Formula	Space group	Functional	Result
monoclinic Sr(BiO)₂(AsO₄)₂·4H₂O	Cc	ML-r2SCAN+U	effective mass of a hole (m*h) 5.4 m0
Gd3NiGaS7	P63	ML-r²SCAN	effective mass of a hole (m*h) 2.44 m0
tetragonal NaGaO₂	I4₁/amd	ML-r2SCAN, averaged at 300 K, over all directions	⟨mh*⟩ 2.01 m0
triclinic Ba₃Sr₂Si₅W₂N₁₄	P1̄	ML-r²SCAN	effective mass of a hole (m*h) 2.59 m0
monoclinic Rb₂TiOSe₂	C2/m	ML-r2SCAN+rVV10	effective mass of a hole (m*h) 2.56 m0
orthorhombic CeZr₂F₁₁	Ibam	ML-r2SCAN+U	effective mass of a hole (m*h) 48 m0
orthorhombic Ba₂SnTe₃	Pnma	ML-r2SCAN+rVV10	effective mass of a hole (m*h) 1.01 m0
Eu2Gd2Lu2O9	C2221	ML-r²SCAN	effective mass of a hole (m*h) 6.3 m0
triclinic Pb₁₈H₁₇Cl₂NO₅	P1	ML-r2SCAN+rVV10	effective mass of a hole (m*h) 1.11 m0
monoclinic K₄Pr₄Te₇Se	P2₁	ML-r2SCAN+rVV10	effective mass of a hole (m*h) 0.67 m0
Cs2Li2InSn2As5	Cm	ML-r2SCAN+rVV10	effective mass of a hole (m*h) 0.60 m0
monoclinic Bi₃In₅Se₁₂	C2/m	ML-r²SCAN	effective mass of a hole (m*h) 1.40 m0
monoclinic Ra₂P₂S₆	P2₁/c	ML-r2SCAN+rVV10	effective mass of a hole (m*h) 2.23 m0
monoclinic Al₇InGa₈Se₁₄S₂	C2/c	ML-r2SCAN+rVV10	effective mass of a hole (m*h) 1.29 m0
orthorhombic Ti₄Mn₆Cr₂H₃O₂₄	Pmc2₁	ML-r2SCAN+U	effective mass of a hole (m*h) 8.0 m0
tetragonal Sc₂Si₃Ge₃N₁₀	P4̄m2	ML-r²SCAN	effective mass of a hole (m*h) 1.70 m0
monoclinic Zn₁₆Ti₇SnO₃₂	C2/m	ML-r²SCAN	effective mass of a hole (m*h) 2.81 m0
CsNdS2	P63/mmc	ML-r²SCAN	effective mass of a hole (m*h) 1.38 m0
orthorhombic RbAgH₂Cl₄	I222	ML-r2SCAN+rVV10	effective mass of a hole (m*h) 4.3 m0
rhombohedral Ag₃HSe₂	R3̄m	ML-r²SCAN	effective mass of a hole (m*h) 0.72 m0
CsK4RbNa4Br10	P21/m	ML-r2SCAN+rVV10	effective mass of a hole (m*h) 3.3 m0
tetragonal GaP₃N₆	P4₃2₁2	ML-r²SCAN	effective mass of a hole (m*h) 2.34 m0
Cs2NaCd2Cl7	I4/mmm	ML-r2SCAN+rVV10	effective mass of a hole (m*h) 2.02 m0
orthorhombic Ba₂AlSbSe₅	Cmc2₁	ML-r2SCAN+rVV10	effective mass of a hole (m*h) 0.85 m0